According to ML-r2SCAN + spin-orbit coupling, Na2CdPbCl6 (P-1) has a valence spin splitting coefficient α of 0.0000 eV Å.